Estimates, from a fitted model

compound | ML-estimated band gap [eV]
NaSiPS$_4$ 3.19
Li$_{0.7}$Ag$_{0.3}$AlSe$_2$ 3.29
BaTm$_6$Nb$_2$Sb$_2$O$_{20}$ 3.79
BiSBr$_{0.35}$Cl$_{0.65}$ 1.85
Sc0.43In0.57BO3 5.30
CaNb$_2$V$_2$O$_{11}$ 2.23
Ni$_3$SO$_6$ 3.96
AgLaGeS$_4$ 2.85
ZnHg$_3$S$_{1.6}$O$_{0.4}$Cl$_4$ 2.65
SbSe$_{0.9}$S$_{0.1}$Br 1.87
Cs2KAlI6 3.78
CrLa$_2$I$_2$O$_{11}$ 2.98
Gd$_3$NbSe$_4$S$_3$ 1.12
K0.5GePb1.75S2.4Se1.6 1.70
MgP$_{3.9}$As$_{0.1}$ 1.25
K$_2$CoTe$_2$ (#72) 1.78
Sr$_3$K$_4$Te$_2$I$_{18}$ 1.89
HfSe$_{2.7}$Te$_{0.3}$ (#11) 0.93
Ag2SnSeS2 1.34
Ba$_2$FeOsO$_6$ 0.97
GeS$_{0.7}$Se$_{0.3}$ 1.45
CsInSnS$_4$ 2.77
Tl$_4$Cd$_{0.85}$Pd$_{0.15}$I$_6$ 2.45
CePr$_2$NiBrO$_5$ 2.06
Ba$_3$Nb$_{2.82}$LaV$_{0.18}$S$_{12}$ 1.73
BaZrCu$_2$Se$_4$ 1.63
BaGe2S4.99O0.01 3.29
Na3WBrO4 4.80
Rb$_2$Zn$_2$Te$_3$ 2.53
Al$_6$GeCl$_5$ 1.83
Lu$_{0.55}$Ho$_{0.45}$VO$_4$ 3.66
KTiAg$_2$S$_4$ 1.81